Within ML-HSE, Ca5TeSe4 [R-3m] is found to have a predicted band gap of 2.04 eV. Within an ML model of an optimally tuned hybrid, monoclinic P₄O₈ [C2/c, No. 15] is found to have a predicted band gap of 7.72 eV. Within ML-HSE, monoclinic C₆H₆N₂O₄S [P2₁, No. 4] is found to have a predicted band gap of 4.18 eV. KZnScF6 [R-3] was studied in ML-HSE, where its predicted band gap equals 8.25 eV. CuC3H6S3Br [P-1] was studied in ML-HSE, where its predicted band gap equals 2.22 eV. Sr3HgZn12Te16 [I-4m2] was studied in ML-DD-RSH-CAM with spin-orbit coupling, where its predicted band gap equals 1.88 eV. monoclinic YLu₃S₆ [P2₁/m, No. 11] was studied in ML-HSE, where its predicted band gap equals 1.78 eV. B3PSe3 [C2221] was studied in ML-HSE, where its predicted band gap equals 1.84 eV. Within ML-HSE, hexagonal CeGdIr₂Au₂ [P6₃mc, No. 186] is found to have a predicted band gap of 0.00 eV. orthorhombic CaB₂H₈ [Pmma, No. 51] was studied in ML-HSE, where its predicted band gap equals 6.36 eV. Within ML-HSE, triclinic C₁₂H₈Ta₂O₉As₂CuZn₂ [P1̄, No. 2] is found to have a predicted band gap of 3.44 eV. Within an ML model of an optimally tuned hybrid with spin-orbit coupling, KTlVO4 [P21] is found to have a predicted band gap of 4.00 eV. Within ML-HSE, Ba3SnTe4 [P4/mmm] is found to have a predicted band gap of 1.37 eV. Within ML-HSE, orthorhombic CdZnInSbTe₂ [Pmn2₁, No. 31] is found to have a predicted band gap of 1.17 eV. orthorhombic LaCo₂F₇ [P2₁2₁2₁, No. 19] was studied in ML-HSE, where its predicted band gap equals 5.12 eV. Within ML-HSE, hexagonal Li₃Ga₂N₃ [P6₃mc, No. 186] is found to have a predicted band gap of 2.77 eV. orthorhombic YNiTiS₅ [Pnnm, No. 58] was studied in ML-HSE, where its predicted band gap equals 0.08 eV. Cs2Se2S [Pmc21] was studied in ML-HSE, where its predicted band gap equals 2.01 eV. Within ML-HSE, Sr3Nb2Tc2O12 [Pn-3m] is found to have a predicted band gap of 1.84 eV. Within ML-HSE, monoclinic BaTi₁₂S₁₆ [Cm, No. 8] is found to have a predicted band gap of 0.15 eV. trigonal Lu₇Zr₅InO₂₂ [P3̄, No. 147] was studied in ML-DD-r2SCANH with spin-orbit coupling, where its predicted band gap equals 6.30 eV. Within an ML model of an optimally tuned hybrid with spin-orbit coupling, orthorhombic Mg₆Ge₂Sn [Immm, No. 71] is found to have a predicted band gap of 0.44 eV. Within ML-HSE, AuTi2S4 [Fd-3m] is found to have a predicted band gap of 0.00 eV. orthorhombic KAgS [Pnma, No. 62] was studied in ML-HSE, where its predicted band gap equals 3.09 eV.